Task: estimate the ML-r2SCAN+rVV10 result for orthorhombic BaThBr6 (space group Pmma) (300 K).
Answer: percent of heat-carrying phonon scattering due to four-phonon processes 8.2

Q: What does ML-r2SCAN+U give for monoclinic Y2CoHfO6 (space group P21/c) (300 K)?
A: The percent of heat-carrying phonon scattering due to four-phonon processes is 9.4.

Task: estimate the ML-r²SCAN result for hexagonal NaLaS2 (space group P63/mmc) (300 K).
Answer: percent of heat-carrying phonon scattering due to four-phonon processes 11.0

Q: What does ML-r2SCAN+rVV10 give for WGeSeS3 (space group P3m1) (at 300 K)?
A: The percent of heat-carrying phonon scattering due to four-phonon processes is 4.61.

Q: What does ML-r²SCAN give for cubic SnSc2S4 (space group Fd-3m) (300 K)?
A: The percent of heat-carrying phonon scattering due to four-phonon processes is 7.8.

Q: What does ML-r²SCAN give for cubic Li6(SeO4)2ClF (space group Fm-3m) (300 K)?
A: The percent of heat-carrying phonon scattering due to four-phonon processes is 16.8.

Task: estimate the ML-r²SCAN result for Tl2Cu(SeO4)2·6H2O Tutton's salt (300 K).
Answer: percent of heat-carrying phonon scattering due to four-phonon processes 23.2

Q: What does ML-r2SCAN+rVV10 give for BaCaCdSb2 (space group Cmc21) (at 300 K)?
A: The percent of heat-carrying phonon scattering due to four-phonon processes is 8.3.

Task: estimate the ML-r2SCAN+rVV10 result for monoclinic BaGeCoS4 (space group P21) (300 K).
Answer: percent of heat-carrying phonon scattering due to four-phonon processes 8.1

Q: What does ML-r2SCAN+rVV10 give for monoclinic Rb10Mg2MnSe7S (space group Cc) (300 K)?
A: The percent of heat-carrying phonon scattering due to four-phonon processes is 11.3.

Task: estimate the ML-r²SCAN result for orthorhombic CaTm2S4 (space group Pnma) (300 K).
Answer: percent of heat-carrying phonon scattering due to four-phonon processes 5.22

Q: What does ML-r2SCAN+U give for cubic Zr2Ti3CoPdO11 (space group F-43m) (300 K)?
A: The percent of heat-carrying phonon scattering due to four-phonon processes is 9.9.

Task: estimate the ML-r2SCAN+U result for Ba2NiPtO6 (space group P21/c) (at 300 K).
Answer: percent of heat-carrying phonon scattering due to four-phonon processes 10.1

Task: estimate the ML-r2SCAN+rVV10 result for KIn2BiPtSe7 (space group I-42m) (at 300 K).
Answer: percent of heat-carrying phonon scattering due to four-phonon processes 15.9

Q: What does ML-r²SCAN give for CaZr(AsO4)2 (space group I-4m2) (at 300 K)?
A: The percent of heat-carrying phonon scattering due to four-phonon processes is 5.36.

Q: What does ML-r2SCAN+rVV10 give for monoclinic CuGaS3 (space group P21/c) (300 K)?
A: The percent of heat-carrying phonon scattering due to four-phonon processes is 14.4.

Task: estimate the ML-r2SCAN+rVV10 result for Ca2MgP2 (space group P-1) (at 300 K).
Answer: percent of heat-carrying phonon scattering due to four-phonon processes 6.8

Q: What does ML-r2SCAN+rVV10 give for Cd2GeSnAs4 (space group I-4) (at 300 K)?
A: The percent of heat-carrying phonon scattering due to four-phonon processes is 17.1.

Q: What does ML-r2SCAN+rVV10 give for cubic Na8SnP4 (space group Fd-3m) (300 K)?
A: The percent of heat-carrying phonon scattering due to four-phonon processes is 9.0.

Task: estimate the ML-r²SCAN result for cubic CuAlCr4S8 (space group F-43m) (300 K).
Answer: percent of heat-carrying phonon scattering due to four-phonon processes 5.31

Q: What does ML-r²SCAN give for scheelite CaCrO4 (300 K)?
A: The percent of heat-carrying phonon scattering due to four-phonon processes is 9.5.

Task: estimate the ML-r2SCAN+rVV10 result for TlLaSe2 (space group R-3m) (at 300 K).
Answer: percent of heat-carrying phonon scattering due to four-phonon processes 20.2

Task: estimate the ML-r²SCAN result for HgInPS (space group R3m) (at 300 K).
Answer: percent of heat-carrying phonon scattering due to four-phonon processes 36.5

Q: What does ML-r²SCAN give for LiYSiO4 (space group Pnma) (at 300 K)?
A: The percent of heat-carrying phonon scattering due to four-phonon processes is 12.3.

Task: estimate the ML-r²SCAN result for ZnCoCr4S8 (space group P63/mmc) (at 300 K).
Answer: percent of heat-carrying phonon scattering due to four-phonon processes 5.61

Task: estimate the ML-r²SCAN result for trigonal Li2GeF6 (space group P321) (300 K).
Answer: percent of heat-carrying phonon scattering due to four-phonon processes 12.0

Q: What does ML-r2SCAN+rVV10 give for triclinic NbON (space group P-1) (300 K)?
A: The percent of heat-carrying phonon scattering due to four-phonon processes is 2.99.

Task: estimate the ML-r2SCAN+U result for tetragonal GaSnMoO6 (space group P42nm) (300 K).
Answer: percent of heat-carrying phonon scattering due to four-phonon processes 3.50

Q: What does ML-r²SCAN give for SrMgPF (space group P4/nmm) (at 300 K)?
A: The percent of heat-carrying phonon scattering due to four-phonon processes is 7.8.

Q: What does ML-r²SCAN give for rhombohedral NaCa3Be3(BO3)3F4 (space group R3m) (300 K)?
A: The percent of heat-carrying phonon scattering due to four-phonon processes is 19.3.

Q: What does ML-r2SCAN+U give for monoclinic LiFeW2O8 (space group C2/c) (300 K)?
A: The percent of heat-carrying phonon scattering due to four-phonon processes is 7.9.

Task: estimate the ML-r²SCAN result for tetragonal ZnMg30AlO32 (space group P4/mmm) (300 K).
Answer: percent of heat-carrying phonon scattering due to four-phonon processes 3.70